Output of a DFT surrogate for materials that may not exist (not first-principles results):

At the ML-DFT-r2SCAN level, Ti<sub>2</sub>Al<sub>6</sub>In in P-3m1 shows an imaginary part of the dielectric constant due to interband transitions at 0.5 eV of 63.
At the ML-DFT-r2SCAN level, PdRu5Ga4 in P4/mmm shows an imaginary part of the dielectric constant due to interband transitions at 0.5 eV of 95.
At the ML-DFT-r2SCAN level, Pt<sub>4</sub>Cu<sub>3</sub>Al<sub>2</sub> in P-3m1 shows an imaginary part of the dielectric constant due to interband transitions at 0.5 eV of 57.
At the ML-DFT-r2SCAN level, Sc<sub>2</sub>CdAs in Amm2 shows an imaginary part of the dielectric constant due to interband transitions at 0.5 eV of 37.
According to ML-DFT-r2SCAN, ZrIr<sub>2</sub>Au in P4/mmm has an imaginary part of the dielectric constant due to interband transitions at 0.5 eV of 26.
At the ML-DFT-r2SCAN level, Rb<sub>2</sub>Sr<sub>4</sub>Zn<sub>9</sub>Ni<sub>2</sub> in P-4 shows an imaginary part of the dielectric constant due to interband transitions at 0.5 eV of 78.
At the ML-DFT-r2SCAN level, La<sub>2</sub>Zn<sub>5</sub>Cu<sub>9</sub>Si<sub>3</sub> in P-3m1 shows an imaginary part of the dielectric constant due to interband transitions at 0.5 eV of 78.
According to ML-DFT-r2SCAN, Ni<sub>3</sub>Pd<sub>5</sub>Rh<sub>2</sub> in I422 has an imaginary part of the dielectric constant due to interband transitions at 0.5 eV of 122.
At the ML-DFT-r2SCAN level, Mg<sub>5</sub>Ti<sub>6</sub>B<sub>6</sub>Pd<sub>24</sub>Ru<sub>3</sub> in P4/mmm shows an imaginary part of the dielectric constant due to interband transitions at 0.5 eV of 62.
At the ML-DFT-r2SCAN level, La<sub>3</sub>Fe<sub>3</sub>Sn<sub>3</sub>Pt in P-1 shows an imaginary part of the dielectric constant due to interband transitions at 0.5 eV of 46.
According to ML-r2SCAN+rVV10, Ac<sub>4</sub>SiSbSe<sub>2</sub> in F-43m has an imaginary part of the dielectric constant due to interband transitions at 0.5 eV of 2.5.
According to ML-DFT-r2SCAN, ScTi<sub>2</sub>Ir<sub>3</sub> in P4/mmm has an imaginary part of the dielectric constant due to interband transitions at 0.5 eV of 40.
At the ML-DFT-r2SCAN level, Co5C4O in C2/m shows an imaginary part of the dielectric constant due to interband transitions at 0.5 eV of 37.
At the ML-DFT-r2SCAN level, La<sub>2</sub>NiSi in P2<sub>1</sub>/m shows an imaginary part of the dielectric constant due to interband transitions at 0.5 eV of 49.
At the ML-DFT-r2SCAN level, BaCu2Ge2Rh4 in Pmmm shows an imaginary part of the dielectric constant due to interband transitions at 0.5 eV of 42.
According to ML-DFT-r2SCAN, Pd2MnSn in Fm-3m has an imaginary part of the dielectric constant due to interband transitions at 0.5 eV of 25.
According to ML-DFT-r2SCAN, Ta<sub>2</sub>SeS<sub>3</sub> in Cmce has an imaginary part of the dielectric constant due to interband transitions at 0.5 eV of 12.
At the ML-DFT-r2SCAN level, Ba<sub>7</sub>SrCu<sub>4</sub>Sn<sub>4</sub>Pd<sub>16</sub> in Pmm2 shows an imaginary part of the dielectric constant due to interband transitions at 0.5 eV of 47.
At the ML-DFT-r2SCAN level, MgZn in Pm-3m shows an imaginary part of the dielectric constant due to interband transitions at 0.5 eV of 53.
According to ML-r2SCAN+rVV10, Cu<sub>2</sub>InSe<sub>2</sub>S in Cc has an imaginary part of the dielectric constant due to interband transitions at 0.5 eV of 22.
At the ML-DFT-r2SCAN level, Ca<sub>4</sub>CuZn in P4/mmm shows an imaginary part of the dielectric constant due to interband transitions at 0.5 eV of 46.
At the ML-DFT-r2SCAN level, Ba<sub>2</sub>V<sub>5</sub>Ru<sub>12</sub> in R-3m shows an imaginary part of the dielectric constant due to interband transitions at 0.5 eV of 93.
At the ML-DFT-r2SCAN level, MgZnSi in P6<sub>3</sub>/mmc shows an imaginary part of the dielectric constant due to interband transitions at 0.5 eV of 3.7.
At the ML-DFT-r2SCAN level, Mg<sub>4</sub>Mn<sub>4</sub>Zn<sub>3</sub>Pd<sub>9</sub> in P4/mmm shows an imaginary part of the dielectric constant due to interband transitions at 0.5 eV of 84.
According to ML-DFT-r2SCAN, HfNAl<sub>2</sub> in Cmcm has an imaginary part of the dielectric constant due to interband transitions at 0.5 eV of 25.
At the ML-DFT-r2SCAN level, Sc<sub>2</sub>Pd<sub>3</sub>Rh<sub>2</sub> in C2/m shows an imaginary part of the dielectric constant due to interband transitions at 0.5 eV of 75.
At the ML-DFT-r2SCAN level, Hf<sub>5</sub>Ta<sub>4</sub>TiZnC<sub>4</sub> in P4/mmm shows an imaginary part of the dielectric constant due to interband transitions at 0.5 eV of 51.
At the ML-DFT-r2SCAN level, beta-LaYbS<sub>3</sub> shows an imaginary part of the dielectric constant due to interband transitions at 0.5 eV of 7.
According to ML-DFT-r2SCAN, Ru<sub>2</sub>ZrIn in Fm-3m has an imaginary part of the dielectric constant due to interband transitions at 0.5 eV of 39.
At the ML-DFT-r2SCAN level, Si5Ni3Ir2Pd12 in P-6m2 shows an imaginary part of the dielectric constant due to interband transitions at 0.5 eV of 92.
According to ML-DFT-r2SCAN, Ca<sub>3</sub>Ni<sub>42</sub>Sn<sub>7</sub>Rh<sub>9</sub>Pb<sub>14</sub> in Cm has an imaginary part of the dielectric constant due to interband transitions at 0.5 eV of 84.
According to ML-DFT-r2SCAN, Li2Sm2Si3 in Cmcm has an imaginary part of the dielectric constant due to interband transitions at 0.5 eV of 30.